Read every value below as a machine-learned estimate of what the stated method would give, not as a calculation or measurement. Some random noise has been added.

The ML-estimated r2SCAN+rVV10 result for the relaxed interfacial work of separation of an overlayer of Pt(001) on C54-type TiSi2(001) with 1.0e15 atoms/cm² of N at the buried interface (remark: this method has passed no lab check, and failed one on pairs that react) is 2.67 J/m2.
For an overlayer of Nb(110) on corundum-type Al2O3(11-20) with 8.4e14 O atoms per square centimetre at the buried interface (remark: this method failed a lab check: a work of adhesion's change between two substrates), ML-estimated r2SCAN+rVV10 gives the relaxed adhesion energy (work per area to split the interface, minimized over which surface keeps the impurity) as about 2.40 J/m2.
Result for RuAl(110) on ReB2(10-10) (rhenium diboride structure) with 3.7e14 atoms/cm² of C trapped beneath the film (remark: this method has passed no lab check, and failed one on pairs that react), ML-estimated r2SCAN+rVV10 level, relaxed separation work: 4.0 J/m².
ML-estimated r2SCAN+rVV10 predicts the relaxed separation energy per unit area for a layer of In(101) on a substrate of Ta-ended TaN(0001) (tungsten carbide structure) with 0.86 ML of H sandwiched between them (remark: this method has passed no lab check, and failed one on pairs that react) to be 1.7 J/m2.
Evaluating the relaxed work of separation (impurity left on the energetically preferred surface) for an overlayer of Os(0001) on TaN(10-11) (ε-TaN structure) with 0.65 ML of N at the buried interface (remark: not checked against measurements) with ML-estimated r2SCAN gives 1.38 J/m2.
For Ag(001) on Fe2P-type Pd2Si(11-21) with an amount of F equivalent to 0.90 ML between them (remark: this method has passed no lab check, and failed one on pairs that react), the relaxed adhesion energy (work per area to split the interface, minimized over which surface keeps the impurity) at the ML-estimated r2SCAN+rVV10 level of theory is 0.8 J/m².
The ML-estimated r2SCAN work of separation for Cu(001) on TaSi2(0001) (C40 structure) with a sheet density of 8.5e14 P atoms per cm² where the two meet (remark: not checked against measurements) is about 1.9 J/m2.
Question: For Cu(001)/RuB2(110) (ruthenium diboride structure) with Cr at a dose of 9.1e14 cm^-2 between film and substrate (remark: this method has passed no lab check, and failed one on pairs that react), what is the interfacial work of separation in ML-estimated r2SCAN+rVV10? Answer: 4.24 J/m2.
ML-estimated r2SCAN+rVV10 | Ru-ended RuSi(111) (caesium chloride structure) coated with Ir(111), with 0.86 ML of S at the boundary (remark: this method has passed no lab check, and failed one on pairs that react) | work of separation (relaxed, with the impurity staying on whichever surface gives the lower energy) | 2.09 J/m2
Applied to In(101) on Sr-ended cubic perovskite-type SrVO3(001) with 2.7 atoms/nm² of Ti trapped beneath the film (remark: this method has passed no lab check, and failed one on pairs that react), ML-estimated r2SCAN+rVV10 gives the relaxed work of separation (cost per unit area of detaching the film, with the impurity on the more favourable face) as 1.1 J/m2.
Within ML-estimated r2SCAN, the separation energy per unit area (after relaxation, impurity kept on the side that minimizes the energy) for Cd(0001) deposited over 11.0 B atoms per square nanometre on B-ended CuAl2-type Ta2B(001) (remark: not checked against measurements) comes to about 1.1 J/m².
